Predictions of a model fitted to DFT for possibly hypothetical materials (not calculations):

amorphous Ta73As27 oxide
functional: ML-DFT (r2SCAN)
remark: a learned potential made the glass
formation energy: -2.62 eV/atom

S0.86Si0.14 glass
functional: ML-r²SCAN+D3
remark: a learned potential made the glass
formation energy: -0.23 eV/atom

Si0.49Al0.38La0.13O1.75 glass
functional: ML-DFT (r2SCAN)
remark: a learned potential made the glass
formation energy: -3.11 eV/atom

amorphous As26Ge24Si19Te26Se5
functional: ML-r²SCAN+D3
remark: a learned potential made the glass
formation energy: 0.05 eV/atom